Rough figures, taken from calculations and perturbed at random

2H-Se2W (#194), substitutional oxygen on the selenium site neighboring a selenium-site vacancy by approximate HSE → association energy ((O(Se)-V(Se))′ formed from O(Se)^{×} + V(Se)′, positive if bound) 0.13 eV
4H-CSi (#186), substitutional nitrogen on the carbon site neighboring substitutional nitrogen on the carbon site by approximate HSE → association energy (Fermi level in the middle of the gap, positive if bound) -0.61 eV
monoclinic HfO2 (#14), substitutional carbon on the oxygen site neighboring substitutional calcium on the hafnium site by approximate HSE → association energy (Fermi level at the conduction band minimum, positive if bound) -1.5 eV
theta-Al2O3, substitutional nitrogen on the oxygen site neighboring an oxygen-site vacancy by approximate HSE → association energy ((N(O)-V(O))^{•••} formed from N(O)^{•} + V(O)^{••}, positive if bound) -1.03 eV
monoclinic ZrO2 (P21/c), Cl on O's site next to Sr on Zr's site by approximate HSE (remark: the host may rearrange around Sr_Zr(0)) → association energy (neutral pair from neutral constituents, positive if bound) 4.03 eV
CaF2 (#225), substitutional oxygen on the fluorine site neighboring a native fluorine interstitial by approximate HSE (remark: O_F–F_i(-2) is lower with its parts further apart) → association energy ((O(F)-F(i))′′ formed from O(F)′ + F(i)′, positive if bound) -0.17 eV
β-Ga2O3 (C2/m), Ca on Ga's site next to interstitial Ga by approximate HSE → association energy (neutral pair from neutral constituents, positive if bound) 4.21 eV
zinc-blende GaAs (F-43m), Ga on As's site next to N on As's site by approximate HSE → association energy ((Ga(As)-N(As))′′ formed from Ga(As)′′ + N(As)^{×}, positive if bound) 0.06 eV
rhombohedral LaAlO3 (R-3c), F on O's site next to a vacancy of Al by approximate HSE (remark: the host may rearrange around F_O–v_Al(0)) → association energy (neutral pair from neutral constituents, positive if bound) 5.88 eV
wurtzite BeO (P63mc), B on Be's site next to a vacancy of O by approximate HSE (remark: B_Be–v_O(-5) can rearrange into a lower defect; B_Be–v_O(-5) is lower with its parts further apart; some electrons of B_Be–v_O(-5) may be the host's own; B_Be–v_O(-5) may not be converged; B_Be–v_O can rearrange into a lower defect) → association energy ((B(Be)-V(O))′′′′′ formed from B(Be)′′′ + V(O)′′, positive if bound) 0.8 eV
GaInO4Zn (#10), substitutional lithium on the zinc site neighboring hydrogen in an interstitial position, ordered alloy structure by approximate HSE → association energy ((Li(Zn)-H(i))^{•} formed from Li(Zn)^{×} + H(i)^{•}, positive if bound) 0.17 eV
ordered Hf0.5Zr0.5O2 (#7), substitutional aluminum on the hafnium site neighboring substitutional scandium on the hafnium site, ordered alloy structure by approximate HSE (remark: the host may rearrange around Al_Hf–Sc_Hf(0)) → association energy (neutral pair from neutral constituents, positive if bound) 2.05 eV
tetragonal rutile O2Sn, substitutional indium on the tin site neighboring substitutional nitrogen on the oxygen site by approximate HSE (remark: In_Sn–N_O(+4) may not be converged; N_O(+4) may not be converged; the host may rearrange around N_O(+4)) → association energy ((In(Sn)-N(O))^{••••} formed from In(Sn)^{×} + N(O)^{••••}, positive if bound) 3.62 eV
rutile O2Ti (#136), oxygen-site vacancy neighboring hydrogen in an interstitial position by approximate HSE (remark: sensitive to the host's soft mode; the atom fills the vacancy) → association energy ((V(O)-H(i))^{×} formed from V(O)^{×} + H(i)^{×}, positive if bound) 0.55 eV
zinc-blende SiGe (F-43m), B on Ge's site next to interstitial F, an ordered alloy by approximate HSE (remark: B_Ge–F_i(0) can rearrange into a lower defect; B_Ge–F_i can rearrange into a lower defect; F_i(+1) can rearrange into a lower defect; F_i can rearrange into a lower defect) → association energy (Fermi level at the valence band maximum, positive if bound) 0.7 eV
c-In2O3, substitutional aluminum on the indium site neighboring substitutional molybdenum on the indium site by approximate HSE → association energy (neutral pair from neutral constituents, positive if bound) -0.24 eV
diamond cubic Si (Fd-3m), Ge on Si's site next to Se on Si's site by approximate HSE → association energy ((Ge(Si)-Se(Si))^{••} formed from Ge(Si)^{×} + Se(Si)^{••}, positive if bound) -0.35 eV
wurtzite GaN (P63mc), P on N's site next to interstitial Be by approximate HSE (remark: the host may rearrange around P_N–Be_i(0)) → association energy (neutral pair from neutral constituents, positive if bound) 0.14 eV
2H-S2W (#194), substitutional nitrogen on the sulfur site neighboring a tungsten-site vacancy by approximate HSE → association energy ((N(S)-V(W))′′ formed from N(S)′ + V(W)′, positive if bound) -0.46 eV
α-quartz SiO2 (P3221), As on Si's site next to C on Si's site by approximate HSE → association energy (neutral pair from neutral constituents, positive if bound) 0.67 eV
sinoite (N2OSi2), substitutional carbon on the nitrogen site neighboring an oxygen-site vacancy by approximate HSE → association energy (Fermi level at the valence band maximum, positive if bound) -0.38 eV
CuAu-type In0.5Ga0.5As, substitutional zinc on the gallium site neighboring substitutional zinc on the gallium site, ordered alloy structure by approximate HSE → association energy (Fermi level in the middle of the gap, positive if bound) -0.49 eV
cubic BN, substitutional silicon on the boron site neighboring hydrogen in an interstitial position by approximate HSE → association energy (neutral pair from neutral constituents, positive if bound) 4.5 eV
β-N4Si3 (#176), substitutional germanium on the silicon site neighboring substitutional oxygen on the nitrogen site by approximate HSE (remark: the host may rearrange around Ge_Si–O_N(-3); some electrons of Ge_Si–O_N(-3) may be the host's own; the host may rearrange around O_N(-3); some electrons of O_N(-3) may be the host's own) → association energy (Fermi level at the conduction band minimum, positive if bound) -0.96 eV
rock-salt MgO, substitutional sodium on the magnesium site neighboring an oxygen-site vacancy by approximate HSE → association energy (neutral pair from neutral constituents, positive if bound) 3.71 eV
wurtzite ZnO (P63mc), F on O's site next to In on Zn's site by approximate HSE → association energy (Fermi level in the middle of the gap, positive if bound) -0.84 eV
w-AlN, substitutional scandium on the aluminum site neighboring a nitrogen-site vacancy by approximate HSE → association energy ((Sc(Al)-V(N))^{•••} formed from Sc(Al)^{×} + V(N)^{•••}, positive if bound) 0.43 eV
zinc-blende GaSb, gallium antisite on the antimony site neighboring a gallium antisite on the antimony site by approximate HSE (remark: Ga_Sb(0) may not be converged) → association energy (neutral pair from neutral constituents, positive if bound) 0.19 eV
alpha-OSn (#129), substitutional fluorine on the oxygen site neighboring substitutional sodium on the tin site by approximate HSE → association energy ((F(O)-Na(Sn))^{×} formed from F(O)^{•} + Na(Sn)′, positive if bound) 0.13 eV
2H-MoS2 (#194), substitutional nitrogen on the sulfur site neighboring substitutional phosphorus on the sulfur site by approximate HSE → association energy (neutral pair from neutral constituents, positive if bound) 0.79 eV
hafnon (HfO4Si), substitutional boron on the silicon site neighboring substitutional fluorine on the oxygen site by approximate HSE → association energy ((B(Si)-F(O))^{•} formed from B(Si)^{×} + F(O)^{•}, positive if bound) 1.08 eV
diamond (C), boron substitutional neighboring a sulfur substitutional by approximate HSE → association energy (neutral pair from neutral constituents, positive if bound) 5.36 eV